compound & symmetry & case & functional & remark & result \\
\hline
HgScIO$_6$ & P$\bar{3}$1c & interstitial O & ML-DFT-HSE06 & further charges may be stable & transition level above valence band (+1/0) 1.26 eV \\
amorphous Al$_{0.64}$Hf$_{0.25}$Zr$_{0.11}$O$_{1.68}$ & - & - & ML-r2SCAN with HSE06's shift & a learned potential made the glass; this method failed a lab check & predicted Tauc gap 5.64 eV \\
strontium chromium oxide SrCrO$_4$ & Pnma & (001) face, from the bulk band edges & ML-DFT-HSE06 & - & ionization potential 8.65 eV \\
film of Ni$_4$B$_3$ on AlSb (001) & - & - & ML-DFT-r2SCAN & - & interface energy 0.91 J/m² \\
ordered Na$_{0.5}$Li$_{1.5}$S & P$\bar{3}$m1 & N at the S position, in the growth that favours it most & ML-r2SCAN+rVV10 with HSE06 band edges & further charges may be stable & formation energy with Fermi level in mid gap 1.67 eV \\
bismuth manganese indium oxide BiMnInO$_5$ & P3$_2$ & (12$\bar{3}$1) face & ML-r2SCAN+U & - & ionization potential 5.97 eV \\
TlIn$_5$Sb$_3$F$_{25}$ & R$\bar{3}$ & - & ML-DFT-r2SCAN & - & electronic permittivity by r2SCAN 2.63 \\
Pd(001) on TiSi2(010) (C54 structure) & - & - & ML-r2SCAN+rVV10 & this method failed a lab check & work of separation 4.50 J/m² \\
TaTi$_4$PtSe$_4$S & P2$_1$/m & (102) face & ML-DFT-r2SCAN & - & surface energy 0.70 J/m² \\
NbCu$_2$Ta$_{15}$In$_2$ intermetallic & C2/m & (123) face & ML-DFT-r2SCAN & - & work function 4.52 eV \\
Sb (01$\bar{1}$2)/monolayer PdS$_2$ contact & - & - & ML-r2SCAN+rVV10 with HSE06 band edges & this method failed a lab check & electron barrier 0.48 eV \\
Fm$\bar{3}$m LiF (100)/Fm$\bar{3}$m LaSb (100) & - & - & ML-r2SCAN+rVV10 & this method failed a lab check & work of separation 0.31 J/m² \\